Within an ML model of the study of adsorption in HSE06 (starting from r2SCAN's structures), the (010) surface of Ba2Pd5Sn3 in Ibam is found to have an adsorption energy of CO by HSE06 of -1.21 eV. a (131)-oriented Sc₂Zn₃In surface in Fmmm was studied in ML-BEEF-vdW, on RPBE's structures, where its adsorption energy of H by BEEF-vdW equals -0.55 eV.